Every entry in this file is a machine-learned estimate of what the listed functional would return, not a calculated or measured result. Some random noise has been added.

ML-estimated HSE06 | a vacant site bordered by one C in substitutional positions in Si with Ta at an interstitial site attached | sequential binding energy (energy with which the preformed neutral cluster holds one further neutral interstitial) | about 4.5 eV
Note that the ML-estimated HSE06 defect-pair binding energy for interstitial vanadium immediately neighbouring the Hf-on-Si substitution in SiGe, ordered as zinc blende (the real alloy is random) (remark: all defects neutral) is 1.0 eV.
Applied to the nearest-neighbour configuration of one Co atom in an interstitial position and the S_Ge substitutional defect in Ge (remark: all defects neutral), ML-estimated HSE06 gives the pair binding energy as about 1.7 eV.
System: S on the Ge sublattice in the first coordination shell of H substituting for Si in SiGe, ordered as zinc blende (the real alloy is random); functional: ML-estimated HSE06; pair dissociation energy (energy needed to split the neutral pair into isolated neutral defects): about 2.5 eV.
[ML-estimated HSE06] The pair binding strength (energy by which the neutral pair lies below its separate neutral constituents) for an interstitial O atom in the first coordination shell of interstitial Ti in Si (Fd-3m) is 0.5 eV.
The neutral-state binding energy that ML-estimated HSE06 assigns to Au on the Si sublattice and a vacancy left by a missing Ge atom in adjacent positions in the SiGe, ordered as zinc blende (the real alloy is random) lattice is about 1.5 eV.
If you need the pair stabilization energy (energy saved by combining two neutral defects into a neutral complex) for a single Ti interstitial and interstitial Mn in adjacent positions in the Ge (Fd-3m) lattice, ML-estimated HSE06 gives 1.9 eV.
